Approximate values from a learned model for possibly hypothetical materials:

compound, functional, remark, mass density [g/cc]
glassy Ta0.42Bi0.29Ti0.2La0.09O2.02, ML-r2SCAN+rVV10, a learned potential made the glass, 7.40
glassy Zr0.66Al0.22Te0.12O1.89, ML-r2SCAN+rVV10, a learned potential made the glass, 5.10
glassy In0.52Ga0.25Al0.12Ti0.11O1.55, ML-r2SCAN+rVV10, a learned potential made the glass, 5.80
glassy Si0.96Y0.04O1.98, ML-r2SCAN+rVV10, a learned potential made the glass, 2.33
amorphous Hf67Zn33 oxide, ML-r2SCAN+rVV10, a learned potential made the glass, 8.57
amorphous Mo46Hf41Lu13 oxide, ML-r2SCAN+rVV10, a learned potential made the glass, 6.89
glassy As0.49Sb0.23Ge0.17Se0.11, ML-r2SCAN+rVV10, a learned potential made the glass, 5.28
amorphous Zr38C58Mo4, ML-r2SCAN, a learned potential made the glass, 6.21
melt-quenched amorphous Fe0.56Zr0.23B0.21, ML-r2SCAN, a learned potential made the glass, 7.01
glassy La0.45Si0.35Al0.2O1.68, ML-r2SCAN+rVV10, a learned potential made the glass, 4.57
glassy Hf0.58Si0.31Ta0.11O2.05, ML-r2SCAN+rVV10, a learned potential made the glass, 6.88
amorphous Sb28Lu17Se55, ML-r2SCAN+rVV10, a learned potential made the glass, 6.21
amorphous As23S29Te48, ML-r2SCAN+rVV10, a learned potential made the glass, 4.67
amorphous Hf45Al32Ti18Pb5 oxide, ML-r2SCAN+rVV10, a learned potential made the glass, 6.82
glassy Si0.79N0.15Ni0.06, ML-r2SCAN, a learned potential made the glass, 3.58
amorphous Al58B32Ti10 oxide, ML-r2SCAN+rVV10, a learned potential made the glass, 2.89
melt-quenched amorphous Ni0.54Al0.34Y0.12, ML-r2SCAN, a learned potential made the glass, 6.06
glassy niobium magnesium oxynitride (Nb0.59Mg0.41O0.7N0.79), ML-r2SCAN+rVV10, a learned potential made the glass, 4.59
amorphous Ge5In3Se92, ML-r2SCAN+rVV10, a learned potential made the glass, 4.29
glassy silicon aluminum yttrium oxynitride (Si0.63Al0.32Y0.05O1.125N0.46), ML-r2SCAN+rVV10, a learned potential made the glass, 2.92
glassy Ti0.43Ca0.25Hf0.18Si0.14O1.75, ML-r2SCAN+rVV10, a learned potential made the glass, 4.51
glassy silicon tantalum aluminum oxynitride (Si0.57Ta0.35Al0.08O1.688N0.298), ML-r2SCAN+rVV10, a learned potential made the glass, 4.55
amorphous Hf55Pb25Zr15Si5 oxynitride with 49% N, ML-r2SCAN+rVV10, a learned potential made the glass, 8.53
melt-quenched amorphous Fe0.68Zr0.13Ni0.12W0.07, ML-r2SCAN, a learned potential made the glass, 8.63